Learned estimates of DFT results (not simulated directly).

Calculations on LiSN (space group P63mc) (at 300 K) with ML-r2SCAN+rVV10 yield a lattice thermal conductivity κ_pure of isotopically pure material of 6 W m-1 K-1.

With ML-HSE06, we obtain for As incorporated on the Te sublattice (As_Te) in garnet-type Ca₃O₁₂Te₂Zn₃ (remark: further charges may be stable) a donor level (+/0) above Ev of 0.5 eV.

Calculations on Na3VO4 (space group P1) with ML-GW (G₀W₀@r2SCAN) yield an estimated band gap of 6.8 eV.

With ML-r2SCAN with HSE06's shift, we obtain for a-Al₀.₈₉Hf₀.₁₁O₀.₈₁N₀.₄₉₇ (remark: a learned potential made the glass; this method failed a lab check) an estimated Tauc band gap of 4.4 eV.

With ML-r2SCAN, we obtain for Nb in Mo at 450 K a Gibbs free energy of grain boundary segregation of -0.2 eV.

Calculations on CaInGaSiS6 (space group C2/c) with ML-r2SCAN yield a bulk modulus of 39 GPa.

With ML-r2SCAN, we obtain for BaCa₂Mg₃N₁₂W₆ (space group P1̄) a static relative permittivity of 21.

With ML-r2SCAN on a learned potential's paths, we obtain for Al vacancy hopping in AlCr₃Ga₂ (space group P6₃/mmc) (path: the easiest) a diffusion energy barrier of 0.9 eV.